Neural-network predictions for known or invented materials (not simulated directly):

According to ML-r2SCAN, PdSnMn$_{8}$ScLa (No. 105) has a predicted band gap with spin-orbit coupling of 0.00 eV. At the ML-r2SCAN level, La2Ag4SbSn3 (P-4m2) shows a predicted band gap with spin-orbit coupling of 0.00 eV. At the ML-r2SCAN+rVV10 level, Sr10TiTe4As11Pt4 (P-43m) shows a predicted band gap with spin-orbit coupling of 0.01 eV. According to ML-r2SCAN, In$_{2}$PdIrMg$_{4}$ (No. 187) has a predicted band gap with spin-orbit coupling of 0.00 eV. At the ML-r2SCAN level, PbZnCaO$_{4}$ (No. 74) shows a predicted band gap with spin-orbit coupling of 1.28 eV. According to ML-HSE06, SrS2O5 (C2/c) has a predicted band gap with spin-orbit coupling of 5.03 eV. According to ML-r2SCAN+U, Ti$_{3}$Hf$_{10}$Li$_{2}$O$_{25}$ (No. 2) has a predicted band gap with spin-orbit coupling of 1.25 eV. At the ML-HSE06 level, RbSbC$_{2}$O$_{6}$ (No. 15) shows a predicted band gap with spin-orbit coupling of 5.48 eV. At the ML-r2SCANh level, CaMg2Al2N4 (P21/m) shows a predicted band gap with spin-orbit coupling of 3.75 eV. At the ML-r2SCAN+rVV10 level, Bi$_{3}$Ga$_{2}$Co$_{4}$ (No. 12) shows a predicted band gap with spin-orbit coupling of 0.00 eV. At the ML-HSE06 level, ReHfCsN$_{4}$ (No. 11) shows a predicted band gap with spin-orbit coupling of 2.95 eV. At the ML-r2SCAN+U level, Ba2AgNpO6 (P-3m1) shows a predicted band gap with spin-orbit coupling of 0.75 eV. At the ML-r2SCAN+rVV10 level, SnRb$_{2}$I$_{2}$Br$_{4}$ (No. 139) shows a predicted band gap with spin-orbit coupling of 0.84 eV. At the ML-HSE06 level, Ga$_{2}$CdTe$_{2}$Se$_{2}$ (No. 1) shows a predicted band gap with spin-orbit coupling of 1.85 eV. At the ML-r2SCAN+rVV10 level, La$_{6}$Sr$_{8}$Se$_{3}$S (No. 156) shows a predicted band gap with spin-orbit coupling of 0.00 eV. At the ML-HSE06 level, Ti$_{2}$CaO$_{5}$ (No. 63) shows a predicted band gap with spin-orbit coupling of 4.27 eV. According to ML-r2SCAN, LiVRhIn (F-43m) has a predicted band gap with spin-orbit coupling of 0.33 eV. At the ML-HSE06 level, GeBi6Te10 (R-3m) shows a predicted band gap with spin-orbit coupling of 0.11 eV. At the ML-HSE06 level, CsNa$_{2}$Rb$_{3}$Br$_{6}$ (No. 12) shows a predicted band gap with spin-orbit coupling of 5.15 eV. According to ML-HSEsol, WMg$_{3}$S$_{5}$ (No. 82) has a predicted band gap with spin-orbit coupling of 1.30 eV. According to ML-HSE06, VCs$_{3}$S$_{5}$ (No. 6) has a predicted band gap with spin-orbit coupling of 1.90 eV. According to ML-HSE06, CaGa2TiO6 (C2/c) has a predicted band gap with spin-orbit coupling of 5.11 eV. At the ML-r2SCAN+rVV10 level, Cs4KI5 (Immm) shows a predicted band gap with spin-orbit coupling of 4.12 eV. According to ML-HSE06, NaPO3 (P-1) has a predicted band gap with spin-orbit coupling of 7.23 eV. At the ML-r2SCAN level, TaNiLa$_{3}$ (No. 62) shows a predicted band gap with spin-orbit coupling of 0.00 eV. According to ML-r2SCAN, Rh$_{2}$Ca$_{2}$Co (No. 127) has a predicted band gap with spin-orbit coupling of 0.00 eV. At the ML-HSE06 level, Ga$_{3}$TeP$_{3}$Se$_{2}$S$_{9}$ (No. 1) shows a predicted band gap with spin-orbit coupling of 2.45 eV. According to ML-r2SCAN, Au$_{8}$Pd$_{2}$Mg (No. 71) has a predicted band gap with spin-orbit coupling of 0.00 eV. According to ML-GW (G0W0 from r2SCAN), MgHgGe2AsP3 (C2) has a predicted band gap with spin-orbit coupling of 1.51 eV. According to ML-HSE06, N2H3Br3 (P21/m) has a predicted band gap with spin-orbit coupling of 2.77 eV. According to ML-GW (G0W0 from r2SCAN), Tl2Ba(SeO4)2 (R-3m) has a predicted band gap with spin-orbit coupling of 6.29 eV. According to ML-r2SCAN+rVV10, HfCe$_{3}$Rb$_{3}$S$_{8}$ (No. 166) has a predicted band gap with spin-orbit coupling of 0.37 eV.